Machine-learning estimates, not calculations

When a complex of interstitial Fe and an extra Li atom between lattice sites at nearest-neighbour separation in diamond cubic Si is calculated with ML-HSE06, the E_B (neutral) is 0.17 eV.
We ran ML-HSE06 on a nearest-neighbor pair of Ca at a Ga site and substitutional C on the Ga sublattice in β-Ga2O3 and found that its binding energy evaluated at mid-gap is 1.01 eV.
When Ta on Hf's site next to Ti on Hf's site in polar orthorhombic HfO2 in Pca21 is calculated with surrogate HSE06, the binding energy with pair and constituents neutral is 1.26 eV.
When the Zn_Al substitutional defect in the first coordination shell of an interstitial K atom in alpha-Al2O3 in R-3c is calculated with ML-HSE06, the binding energy (positive if they attract) (Fermi level at mid-gap) is 0.71 eV.
When a pair made of Mo substituting for C and vanadium substituting for Si in 4H-SiC is calculated with surrogate HSE06, the binding energy for (Mo<sub>C</sub>–vanadium<sub>Si</sub>)[1+] from Mo<sub>C</sub>[1+] + vanadium<sub>Si</sub>[0] (positive if bound) is 1.72 eV.
When Ge on Hf's site next to Zr on O's site in Hf0.5Zr0.5O2 in hafnia's polar orthorhombic form, with Hf and Zr in alternate (001) planes is calculated with ML-estimated HSE06, the binding energy (positive if they attract) (Ge_Hf(0) + Zr_O(0) → Ge_Hf–Zr_O(0)) is 2.53 eV.
When Be on In's site next to interstitial Cl in bixbyite In2O3 is calculated with ML-estimated HSE06, the binding energy for all-neutral constituents is 2.72 eV.
When a nearest-neighbor pair of interstitial Ga and Ge on the Ga site in wurtzite GaN is calculated with ML-HSE06, the neutral binding energy is 0.37 eV.